Compound & Symmetry & Case & Functional & Remark & Result \\
\hline
triclinic BaTi6O12 & P-1 & - & ML-r2SCAN+U & - & mean electron mass 7.2 m_e \\
CsAg2Sc3Te6 & C2/m & - & ML-r2SCAN+rVV10 & - & hole mass 0.312 m_e \\
rhombohedral Pb2MoCO6 & R3m & vacancy on the molybdenum sublattice, at the allowed chemical potentials that minimize its formation energy & ML-r2SCAN with HSE06 band edges & further charges may be stable & formation energy with Fermi level in mid gap 4.04 eV \\
triclinic Gd3UO4Br4 & P-1 & - & ML-r2SCAN+rVV10 & - & hole mass 26.5 m_e \\
cubic HgTe & F-43m & pair of Hg_Te and Te_Hg antisite defects, charge: 0 & ML-r2SCAN meta-GGA & - & energy to exchange two nearby atoms 2.67 eV \\
tetragonal AgGaSnTe4 & I-4 & (123) slab & ML-r2SCAN+rVV10 & - & surface energy 0.49 J/m2 \\
VFe2Al & P4/mmm & - & ML-r2SCAN meta-GGA & - & plasma frequency 2.04 eV \\
YGaO3/KTa0.5Sb0.5O3 (substrate: Ba0.5Sr0.5TiO3(001)) & - & - & an ML model of a dielectric-dependent hybrid + SOC & this method failed a lab check & electron barrier from the first layer into the second -0.80 eV \\
triclinic In3HfF7 & P1 & - & ML-HSE06 hybrid DFT & - & electronic permittivity 3.71 \\
Pa-3 FeS2(100) covered by R-3m NaInSe2(10-14) & - & - & ML-r2SCAN+rVV10 with HSE06 band edges & - & valence offset (film less substrate) 0.10 eV \\
amorphous SiO2/HfO2 with an oxide layer of 75% Ta and 25% Al & - & - & ML-r2SCAN meta-GGA & a learned potential made the glass; this method failed a lab check; the HfO2 is largely crystalline & threshold shift -0.032 V \\
trigonal SrCa2RuH8 & P-3m1 & - & ML-r2SCAN meta-GGA & - & bulk modulus 52 GPa \\
monoclinic Cu9SeF20 & C2/m & - & ML-HSE06 hybrid DFT & - & predicted band gap 0.03 eV \\
a-WO0.498N1.668 & - & - & ML-r2SCAN with HSE06's shift & a learned potential made the glass; this method failed a lab check & predicted Tauc gap 2.70 eV \\
La2Zn6CoNi3 & P-6 & (0001) surface & ML-r2SCAN meta-GGA & - & work function 3.60 eV \\
TlVWO6 & Cc & - & ML-r2SCAN+U & - & predicted band gap 2.54 eV \\
monoclinic Zn2O(CN2) & C2/c & for T = 300 K & ML-r2SCAN meta-GGA & - & isotopically pure lattice thermal conductivity 5.4 W/(m K) \\
tetragonal K3Zn2HF6 & I4/mmm & - & ML-GGA-PBEsol & - & shear modulus 25.9 GPa \\
cubic Fr2KYbF6 & Fm-3m & - & ML-r2SCAN, quasi-harmonic to first order & - & mean linear thermal expansion at 300 K by r2SCAN 21.4 10⁻⁶/K \\
P-6m2 TaN(10-10) on top of Fm-3m RbI(100) & - & - & ML-r2SCAN+rVV10 with HSE06 band edges & this method failed a lab check & electron barrier 3.63 eV \\
Sr2MnUO6 & P21/c & (101) surface, from the bulk band edges & ML-r2SCAN+U & - & ionization energy 3.67 eV \\
single-layer ZrS3/ZrSiS & - & - & ML-r2SCAN+rVV10 with HSE06 band edges & this method failed a lab check & electron barrier 0.24 eV \\
Co3(PO4)2 & P31 & - & ML-r2SCAN+U & - & mean electron mass 28 m_e \\
monoclinic SnH3 & P2_1/m & - & ML-HSE06+D3 & - & predicted band gap 3.40 eV \\